{"formula": "β-Al1.25In0.25Ga0.5O3/β-Al1.25Ga0.75O3 on β-Al1.25In0.25Ga0.5O3(010)", "xc": "an ML model of a dielectric-dependent hybrid + spin-orbit coupling", "remark": "this method failed a lab check", "hole barrier from β-Al₁.₂₅In₀.₂₅Ga₀.₅O₃ into β-Al₁.₂₅Ga₀.₇₅O₃ [eV]": -0.08}
{"formula": "La₀.₅Bi₀.₅ScO₃–BiGaO₃ heterointerface, coherently strained to (001)-oriented SrTiO₃", "xc": "an ML model of a dielectric-dependent hybrid + spin-orbit coupling", "remark": "this method failed a lab check", "hole barrier from La₀.₅Bi₀.₅ScO₃ into BiGaO₃ [eV]": -0.01}
{"formula": "β-(Al₀.₁₂₅Ga₀.₈₇₅)₂O₃–β-Al₀.₇₅In₀.₅Ga₀.₇₅O₃ heterointerface, coherently strained to (2̄01)-oriented β-Al₀.₅Ga₁.₅O₃", "xc": "an ML model of a dielectric-dependent hybrid + spin-orbit coupling", "remark": "this method failed a lab check", "hole barrier from β-Al₀.₂₅Ga₁.₇₅O₃ into β-Al₀.₇₅In₀.₅Ga₀.₇₅O₃ [eV]": -0.36}
{"formula": "NaSbO3/Sr0.5Pb0.5TiO3 on SrTiO3(001)", "xc": "an ML model of a dielectric-dependent hybrid + spin-orbit coupling", "remark": "this method failed a lab check", "hole barrier from NaSbO₃ into Sr₀.₅Pb₀.₅TiO₃ [eV]": -1.94}
{"formula": "K₀.₅Ag₀.₅TaO₃–PbZrO₃ heterointerface, coherently strained to (001)-oriented Sr₀.₅Pb₀.₅SnO₃", "xc": "an ML model of a dielectric-dependent hybrid + spin-orbit coupling", "remark": "this method failed a lab check", "hole barrier from K₀.₅Ag₀.₅TaO₃ into PbZrO₃ [eV]": -0.66}
{"formula": "KTa0.75Nb0.25O3/PbZr0.5Hf0.5O3 on LaInO3(001)", "xc": "an ML model of a dielectric-dependent hybrid + spin-orbit coupling", "remark": "this method failed a lab check", "hole barrier from KTa₀.₇₅Nb₀.₂₅O₃ into PbZr₀.₅Hf₀.₅O₃ [eV]": -0.66}
{"formula": "Ba₀.₅Ca₀.₅Hf₀.₂₅Ti₀.₇₅O₃–Ba₀.₅Sr₀.₅Zr₀.₂₅Hf₀.₇₅O₃ heterointerface, coherently strained to (001)-oriented SrTiO₃", "xc": "an ML model of a dielectric-dependent hybrid + spin-orbit coupling", "remark": "this method failed a lab check", "hole barrier from Ba₀.₅Ca₀.₅Hf₀.₂₅Ti₀.₇₅O₃ into Ba₀.₅Sr₀.₅Zr₀.₂₅Hf₀.₇₅O₃ [eV]": 0.44}
{"formula": "β-Al0.5In0.5GaO3/β-In0.25Ga1.75O3 on β-Al0.25Ga1.75O3(010)", "xc": "an ML model of a dielectric-dependent hybrid + spin-orbit coupling", "remark": "this method failed a lab check", "hole barrier from β-Al₀.₅In₀.₅GaO₃ into β-In₀.₂₅Ga₁.₇₅O₃ [eV]": 0.26}
{"formula": "SrSnO₃–CaHfO₃ heterointerface, coherently strained to (001)-oriented Ba₀.₅Sr₀.₅Zr₀.₇₅Sn₀.₂₅O₃", "xc": "an ML model of a dielectric-dependent hybrid + spin-orbit coupling", "remark": "this method failed a lab check", "hole barrier from SrSnO₃ into CaHfO₃ [eV]": -0.20}
{"formula": "β-AlGaO₃–β-(In₀.₁₂₅Ga₀.₈₇₅)₂O₃ heterointerface, coherently strained to (2̄01)-oriented β-Al₁.₂₅In₀.₅Ga₀.₂₅O₃", "xc": "an ML model of a dielectric-dependent hybrid + spin-orbit coupling", "remark": "this method failed a lab check", "hole barrier from β-AlGaO₃ into β-In₀.₂₅Ga₁.₇₅O₃ [eV]": -0.28}
{"formula": "β-AlIn₀.₅Ga₀.₅O₃–β-Al₁.₂₅In₀.₅Ga₀.₂₅O₃ heterointerface, coherently strained to (2̄01)-oriented β-Ga₂O₃", "xc": "an ML model of a dielectric-dependent hybrid + spin-orbit coupling", "remark": "this method failed a lab check", "hole barrier from β-AlIn₀.₅Ga₀.₅O₃ into β-Al₁.₂₅In₀.₅Ga₀.₂₅O₃ [eV]": 0.13}
{"formula": "Ba₀.₅Ca₀.₅TiO₃–SrSnO₃ heterointerface, coherently strained to (001)-oriented SrTiO₃", "xc": "an ML model of a dielectric-dependent hybrid + spin-orbit coupling", "remark": "this method failed a lab check", "hole barrier from Ba₀.₅Ca₀.₅TiO₃ into SrSnO₃ [eV]": 0.99}
{"formula": "PbZr₀.₇₅Ti₀.₂₅O₃–SrZr₀.₇₅Ti₀.₂₅O₃ heterointerface, coherently strained to (001)-oriented BaHf₀.₂₅Ti₀.₇₅O₃", "xc": "an ML model of a dielectric-dependent hybrid + spin-orbit coupling", "remark": "this method failed a lab check", "hole barrier from PbZr₀.₇₅Ti₀.₂₅O₃ into SrZr₀.₇₅Ti₀.₂₅O₃ [eV]": 1.19}
{"formula": "NaTa₀.₂₅Nb₀.₇₅O₃–YInO₃ heterointerface, coherently strained to (001)-oriented PbZr₀.₂₅Sn₀.₇₅O₃", "xc": "an ML model of a dielectric-dependent hybrid + spin-orbit coupling", "remark": "this method failed a lab check", "hole barrier from NaTa₀.₂₅Nb₀.₇₅O₃ into YInO₃ [eV]": 0.19}
{"formula": "β-Ga₂O₃–β-Al₁.₂₅In₀.₅Ga₀.₂₅O₃ heterointerface, coherently strained to (010)-oriented β-In₀.₂₅Ga₁.₇₅O₃", "xc": "an ML model of a dielectric-dependent hybrid + spin-orbit coupling", "remark": "this method failed a lab check", "hole barrier from β-Ga₂O₃ into β-Al₁.₂₅In₀.₅Ga₀.₂₅O₃ [eV]": 0.18}
{"formula": "β-(Al₀.₇₅In₀.₂₅)₂O₃–β-Al₀.₅In₀.₂₅Ga₁.₂₅O₃ heterointerface, coherently strained to (010)-oriented β-Ga₂O₃", "xc": "an ML model of a dielectric-dependent hybrid + spin-orbit coupling", "remark": "this method failed a lab check", "hole barrier from β-Al₁.₅In₀.₅O₃ into β-Al₀.₅In₀.₂₅Ga₁.₂₅O₃ [eV]": -0.33}
{"formula": "SrZr0.5Ti0.5O3/SrTi0.75Ge0.25O3 on Ba0.5Pb0.5TiO3(001)", "xc": "an ML model of a dielectric-dependent hybrid + spin-orbit coupling", "remark": "this method failed a lab check", "hole barrier from SrZr₀.₅Ti₀.₅O₃ into SrTi₀.₇₅Ge₀.₂₅O₃ [eV]": -0.46}
{"formula": "β-Al0.75Ga1.25O3/β-Al1.5Ga0.5O3 on β-Al0.75In0.25GaO3(−201)", "xc": "an ML model of a dielectric-dependent hybrid + spin-orbit coupling", "remark": "this method failed a lab check", "hole barrier from β-Al₀.₇₅Ga₁.₂₅O₃ into β-Al₁.₅Ga₀.₅O₃ [eV]": 0.26}
{"formula": "KTaO₃–LaAl₀.₂₅Sc₀.₇₅O₃ heterointerface, coherently strained to (001)-oriented Ca₀.₅Pb₀.₅HfO₃", "xc": "an ML model of a dielectric-dependent hybrid + spin-orbit coupling", "remark": "this method failed a lab check", "hole barrier from KTaO₃ into LaAl₀.₂₅Sc₀.₇₅O₃ [eV]": 0.00}
{"formula": "NaTa0.75Nb0.25O3/La0.5Y0.5AlO3 on LaAlO3(001)", "xc": "an ML model of a dielectric-dependent hybrid + spin-orbit coupling", "remark": "this method failed a lab check", "hole barrier from NaTa₀.₇₅Nb₀.₂₅O₃ into La₀.₅Y₀.₅AlO₃ [eV]": -0.06}
{"formula": "KNbO₃–PbHfO₃ heterointerface, coherently strained to (001)-oriented Sr₀.₅Pb₀.₅Zr₀.₂₅Ge₀.₇₅O₃", "xc": "an ML model of a dielectric-dependent hybrid + spin-orbit coupling", "remark": "this method failed a lab check", "hole barrier from KNbO₃ into PbHfO₃ [eV]": -0.89}
{"formula": "Ca₀.₅Pb₀.₅SnO₃–NaTa₀.₅Sb₀.₅O₃ heterointerface, coherently strained to (001)-oriented GdScO₃", "xc": "an ML model of a dielectric-dependent hybrid + spin-orbit coupling", "remark": "this method failed a lab check", "hole barrier from Ca₀.₅Pb₀.₅SnO₃ into NaTa₀.₅Sb₀.₅O₃ [eV]": 1.22}
{"formula": "β-Al₀.₂₅In₀.₅Ga₁.₂₅O₃–β-Al₁.₂₅In₀.₅Ga₀.₂₅O₃ heterointerface, coherently strained to (2̄01)-oriented β-Al₀.₂₅Ga₁.₇₅O₃", "xc": "an ML model of a dielectric-dependent hybrid + spin-orbit coupling", "remark": "this method failed a lab check", "hole barrier from β-Al₀.₂₅In₀.₅Ga₁.₂₅O₃ into β-Al₁.₂₅In₀.₅Ga₀.₂₅O₃ [eV]": 0.28}
{"formula": "β-(Al₀.₃₇₅Ga₀.₆₂₅)₂O₃–β-Al₁.₅In₀.₂₅Ga₀.₂₅O₃ heterointerface, coherently strained to (010)-oriented β-In₀.₂₅Ga₁.₇₅O₃", "xc": "an ML model of a dielectric-dependent hybrid + spin-orbit coupling", "remark": "this method failed a lab check", "hole barrier from β-Al₀.₇₅Ga₁.₂₅O₃ into β-Al₁.₅In₀.₂₅Ga₀.₂₅O₃ [eV]": 0.23}
{"formula": "SrZrO₃–Sr₀.₅Pb₀.₅HfO₃ heterointerface, coherently strained to (001)-oriented GdScO₃", "xc": "an ML model of a dielectric-dependent hybrid + spin-orbit coupling", "remark": "this method failed a lab check", "hole barrier from SrZrO₃ into Sr₀.₅Pb₀.₅HfO₃ [eV]": -1.26}
{"formula": "β-Al₀.₂₅In₀.₂₅Ga₁.₅O₃–β-(Al₀.₆₂₅Ga₀.₃₇₅)₂O₃ heterointerface, coherently strained to (2̄01)-oriented β-AlIn₀.₅Ga₀.₅O₃", "xc": "an ML model of a dielectric-dependent hybrid + spin-orbit coupling", "remark": "this method failed a lab check", "hole barrier from β-Al₀.₂₅In₀.₂₅Ga₁.₅O₃ into β-Al₁.₂₅Ga₀.₇₅O₃ [eV]": 0.34}
{"formula": "β-AlIn₀.₂₅Ga₀.₇₅O₃–β-Al₀.₅In₀.₅GaO₃ heterointerface, coherently strained to (001)-oriented β-Ga₂O₃", "xc": "an ML model of a dielectric-dependent hybrid + spin-orbit coupling", "remark": "this method failed a lab check", "hole barrier from β-AlIn₀.₂₅Ga₀.₇₅O₃ into β-Al₀.₅In₀.₅GaO₃ [eV]": -0.36}
{"formula": "Ba₀.₅Sr₀.₅TiO₃–PbTiO₃ heterointerface, coherently strained to (001)-oriented LSAT", "xc": "an ML model of a dielectric-dependent hybrid + spin-orbit coupling", "remark": "this method failed a lab check", "hole barrier from Ba₀.₅Sr₀.₅TiO₃ into PbTiO₃ [eV]": -1.00}
{"formula": "LaYO₃–La₀.₅Bi₀.₅In₀.₅Y₀.₅O₃ heterointerface, coherently strained to (001)-oriented SrZr₀.₇₅Hf₀.₂₅O₃", "xc": "an ML model of a dielectric-dependent hybrid + spin-orbit coupling", "remark": "this method failed a lab check", "hole barrier from LaYO₃ into La₀.₅Bi₀.₅In₀.₅Y₀.₅O₃ [eV]": -0.68}
{"formula": "NaSbO3/Y0.5Bi0.5Al0.25Lu0.75O3 on NaNbO3(001)", "xc": "an ML model of a dielectric-dependent hybrid + spin-orbit coupling", "remark": "this method failed a lab check", "hole barrier from NaSbO₃ into Y₀.₅Bi₀.₅Al₀.₂₅Lu₀.₇₅O₃ [eV]": -2.03}
{"formula": "PbSnO3/Sr0.5Ca0.5HfO3 on SrZr0.5Hf0.5O3(001)", "xc": "an ML model of a dielectric-dependent hybrid + spin-orbit coupling", "remark": "this method failed a lab check", "hole barrier from PbSnO₃ into Sr₀.₅Ca₀.₅HfO₃ [eV]": 0.95}
{"formula": "β-Al₁.₂₅In₀.₂₅Ga₀.₅O₃–β-(Al₀.₁₂₅Ga₀.₈₇₅)₂O₃ heterointerface, coherently strained to (001)-oriented β-Al₁.₅In₀.₅O₃", "xc": "an ML model of a dielectric-dependent hybrid + spin-orbit coupling", "remark": "this method failed a lab check", "hole barrier from β-Al₁.₂₅In₀.₂₅Ga₀.₅O₃ into β-Al₀.₂₅Ga₁.₇₅O₃ [eV]": -0.23}